Estimated by a model fitted to DFT

monoclinic Pt3Si(10-1)/cubic LaPb3(110) stack by surrogate r²SCAN+rVV10 → work of separation 2.57 J/m²
Fd-3m LuIr2(110) on Fm-3m ZrO2(110) by surrogate r²SCAN+rVV10 (remark: this method failed a lab check: work of separation) → work of separation 1.98 J/m²